ML-r2SCAN with HSE06 band edges predicts that tungsten at the rhenium position in lithium rhenium oxide Li5ReO6 (C2/m, No. 12) (remark: further charges may be stable) has a (0/−) charge transition level above the VBM of 1.21 eV.
ML-HSE06 gives the (0 1 1) facet of NaLi2SiF8 (P1, No. 1) (from the bulk band edges) an ionisation energy of 10.64 eV.
ML-r2SCAN+rVV10 predicts that Zr2Ti15Ni9GeIrRu4 (P-1, No. 2) has a bulk modulus K of 179 GPa.
ML-r2SCAN gives Ca3Pt7Ag2 (R-3m) a bulk modulus K of 141 GPa.
ML-r2SCAN+rVV10 gives amorphous Te0.88Ba0.08Ge0.04 (remark: a learned potential made the glass) a Young's modulus E of 20.2 GPa.
ML-r2SCAN with HSE06's shift predicts that amorphous Al55Si45 oxynitride with 11% N (remark: a learned potential made the glass; this method failed a lab check) has an estimated Tauc gap of 5.81 eV.
an ML model of a dielectric-dependent hybrid with spin–orbit coupling gives LaLuO3/LaScO3 on LaLuO3(001) (remark: this method failed a lab check) a valence band step from LaScO3 to LaLuO3 of 0.24 eV.
ML-r2SCAN predicts that ordered Y3In1.25Ga3.75Ag (P1, No. 1) has a Drude plasma energy ħΩ_p of 2.24 eV.
an ML model of a dielectric-dependent hybrid with spin–orbit coupling gives the interface of LaGa0.5Y0.5O3 with SrSnO3 (substrate: PbZr0.25Hf0.75O3(001)) (remark: this method failed a lab check) a valence band step from SrSnO3 to LaGa0.5Y0.5O3 of 0.59 eV.
ML-r2SCAN+rVV10 gives ZrSiO4(100) covered by Tl(0001) (remark: this method failed a lab check) a W_sep of 0.47 J/m².
ML-r2SCAN+rVV10 gives the strontium copper thorium sulfide Sr2Cu2ThS5 (C2/m, No. 12) a mean linear CTE at 300 K of 13.0 ppm/K.
ML-r2SCAN with HSE06 band edges predicts that Nb on Mo's site in BaMo4O8(PO4)2 (I-42m) (remark: further charges may be stable) has a (+/0) charge transition level above the VBM of 0.86 eV.
ML-r2SCAN predicts that Zn2Fe2OSe2F2 (I4/mmm, No. 139) has a hole effective mass of 4.4 mₑ.
ML-r2SCAN+rVV10 with HSE06 band edges gives monolayer BiOBr on Cu(100) (remark: this method failed a lab check) an n-SBH of -0.51 eV.
ML-r2SCAN+rVV10 with HSE06 band edges gives MgF2(101) covered by In(101) an n-SBH of 2.68 eV.
ML-r2SCAN predicts that the (1 0 3) facet of calcium cobalt germanide CaCo2Ge2 (I4/mmm, No. 139) has a work function Φ of 3.99 eV.